Learned estimates of DFT results for possibly hypothetical materials (not simulated directly).

With ML-r²SCAN, we obtain for YRhLa₃ (Pnma) an estimated bandgap of 0.00 eV.
Calculations on the (111) facet of Zn₅Rh₃ (Cmmm) with ML-r²SCAN yield an E_surf of 1.74 J m-2.
With ML-r²SCAN+rVV10, we obtain for Al(SH)2Cl (P21/m) (at 300 K) an isotopically pure lattice thermal conductivity of 3.8 W m-1 K-1.
With ML-r²SCAN+rVV10, we obtain for hexagonal NbAu₂(101̄0) on cubic CdTe(111)B (remark: this method failed a lab check) a W_sep of 2.31 J m-2.
Calculations on Nb₂S (P4/nmm) with ML-r²SCAN yield a ρ(300 K) of 108 μΩ-cm.
With ML-r²SCAN+rVV10, we obtain for ordered MgSe₀.₈S₀.₂ (Imm2) a shear modulus of 19.0 GPa.
With ML-r²SCAN+rVV10, we obtain for Sr₂Ag₂Te₃ (R3̄m) a shear modulus of 17.6 GPa.
Calculations on the (100) facet of Ga₈Cd₁₅Ag₈GeS₃₂ (P1) with ML-r²SCAN yield an E_surf of 0.41 J m-2.
Calculations on MoScN₃ (C2/m) with ML-DD-RSH-CAM yield an estimated bandgap of 2.14 eV.
With ML-r²SCAN, we obtain for the (110) facet of ZnCdCu₂Te₃Se (Cm) an E_surf of 0.36 J m-2.
With ML-r²SCAN+rVV10, quasi-harmonic to first order, we obtain for stannite-type CdCu₂GeTe₄ a r²SCAN orientation-averaged coefficient of linear thermal expansion at 300 K of 9.1 ×10⁻⁶ K⁻¹.
Calculations on Cd(0001) on TaB(101) (CrB structure) with ML-r²SCAN+rVV10 (remark: this method failed a lab check) yield a W_sep of 2.06 J m-2.
With ML-r²SCAN with HSE06 band edges, we obtain for the WNi₄/O-terminated diamond(110) interface (remark: this method failed a lab check) an electron barrier height of 3.65 eV.
Calculations on the (010) facet of TePo₅ (P1) with ML-r²SCAN+rVV10 yield an E_surf of 0.28 J m-2.
Calculations on the Er₃Si₅/AlN(0001̄) interface with ML-r²SCAN with HSE06 band edges (remark: this method failed a lab check; 4f levels left out) yield an electron barrier height of 1.88 eV.
With ML-r²SCAN, we obtain for the HfMo₂/InGaP₂(001) interface a γ_int of -0.12 J m-2.
Calculations on the (211̄) facet of NiNa₂P₃ (Cm) (from the bulk band edges) with ML-r²SCAN yield a VBM depth below vacuum of 3.93 eV.
With ML-r²SCAN with HSE06 band edges, we obtain for the Zr₃Cu₄Si₂/Si(111) interface, with N segregation (remark: this method failed a lab check) an electron barrier height of 0.34 eV.
With ML-r²SCAN, we obtain for the (001) facet of Pb₃Lu₅Ge (C2/m) a workfunction of 3.47 eV.
With ML-r²SCAN, we obtain for TiCuY₂O₆ (P2₁/c) (remark: without LO-TO splitting) a highest optical phonon frequency at Γ of 682 cm^-1.
With ML-r²SCAN+rVV10, we obtain for bilayer AgC2N2H2Se2Cl (remark: this method failed a lab check) a work of separation W_sep of 0.308 J m-2.
With ML-r²SCAN, we obtain for MgAg₄Ga₅ (P4/mmm) an incompressibility of 76 GPa.
With ML-HSE06, we obtain for amorphous As50Sb11Se29S10 (remark: a learned potential made the glass) an estimated electronic band gap ignoring tail states of 1.90 eV.
Calculations on Ca₂GeTaO₆ (P2₁/m) with ML-r²SCAN+U (remark: without LO-TO splitting) yield a highest optical phonon frequency at Γ of 822 cm^-1.